Compound, Symmetry, System, Functional, Migration barrier [eV]
Mg3Rh4Bi, R-3m, "Rh migration by the vacancy mechanism, path: the easiest", ML-r2SCAN on a learned potential's paths, 2.05
Mg6Ir5Zn, Cmmm, "Zn migration by the vacancy mechanism, path: the easiest", ML-r2SCAN on a learned potential's paths, 1.63
Ca2GeO4, Pnma, "Ca migration by the vacancy mechanism, charge: 2, path: the easiest", ML-r2SCAN on a learned potential's paths, 0.93
SrNi₂O₃, "Cmmm, no. 65", "strontium vacancy (V(Sr)) diffusion, ion charge: 2, path: the easiest", ML-HSE06 on a learned potential's paths, 2.20
Hf₃(BO₃)₄, "I4̄3d, no. 220", "hafnium vacancy (V(Hf)) diffusion, ion charge: -1, path: the easiest", ML-HSE06 on a learned potential's paths, 2.54
LiSrSbS₃, "P2₁/c, no. 14", "strontium vacancy (V(Sr)) diffusion, ion charge: 2, path: the easiest", ML-r2SCAN on a learned potential's paths, 1.21
Ta₃Lu₃Mg, "Fd3̄m, no. 227", "lutetium vacancy (V(Lu)) diffusion, path: the easiest", ML-r2SCAN on a learned potential's paths, 0.80
Ra2CdNpO6, Fm-3m, "O migration by the vacancy mechanism, charge: -2, path: the easiest", ML-r2SCAN on a learned potential's paths, 0.70
SiB2, P6/mmm, "B migration by the vacancy mechanism, path: the easiest", ML-r2SCAN on a learned potential's paths, 1.46
YCuO₂, "R3̄m, no. 166", "copper vacancy (V(Cu)) diffusion, ion charge: 1, path: the easiest", ML-HSE06 on a learned potential's paths, 1.44
Ra₂Zr₂TeWO₁₂, "P3, no. 143", "radium vacancy (V(Ra)) diffusion, ion charge: 2, path: the easiest", ML-r2SCAN on a learned potential's paths, 1.82
Ag₄Au₅Al, "P4/mmm, no. 123", "gold interstitial migration, path: the easiest", ML-r2SCAN on a learned potential's paths, 0.20
GeSb2Se4, R-3m, "Ge migration by the vacancy mechanism, charge: 2, path: the easiest", ML-HSE06 on a learned potential's paths, 1.14
Sr6Mg9Ta16W2, Fdd2, "Sr migration by the vacancy mechanism, path: the easiest", ML-r2SCAN on a learned potential's paths, 0.71
Bi6WO12, R-3, "O migration by the vacancy mechanism, charge: -2, path: the easiest", ML-r2SCAN on a learned potential's paths, 0.81
IrTa2O7, P21/c, "O migration by the interstitial mechanism, path: the easiest", ML-r2SCAN on a learned potential's paths, 0.95
NbCoAl, "Amm2, no. 38", "cobalt vacancy (V(Co)) diffusion, path: the easiest", ML-r2SCAN on a learned potential's paths, 1.61
Ba₃Y₂V₃Zn₂₂Hg₃, "P6₃mc, no. 186", "barium interstitial migration, path: the easiest", ML-r2SCAN on a learned potential's paths, 0.58
cadmium tin phosphide (CdSnP₂), "I4̄2d, no. 122", "cadmium vacancy (V(Cd)) diffusion, ion charge: 2, path: the easiest", ML-HSE06 on a learned potential's paths, 1.20
Ba3Mg2Ge4, C2/m, "Ge migration by the interstitial mechanism, path: the easiest", ML-r2SCAN on a learned potential's paths, 0.61
CaPb2O2Cl2, Pmn21, "Pb migration by the vacancy mechanism, charge: 1, path: the easiest", ML-r2SCAN+rVV10 on a learned potential's paths, 1.17
ZnB2O4, Fd-3m, "Zn migration by the interstitial mechanism, charge: 2, path: the easiest", ML-HSE06 on a learned potential's paths, 0.57
NaIrIO₆, "P312, no. 149", "oxygen vacancy (V(O)) diffusion, ion charge: -2, path: the easiest", ML-r2SCAN on a learned potential's paths, 1.15
TiNbGaC, "P6₃mc, no. 186", "carbon interstitial migration, path: the easiest", ML-r2SCAN on a learned potential's paths, 1.18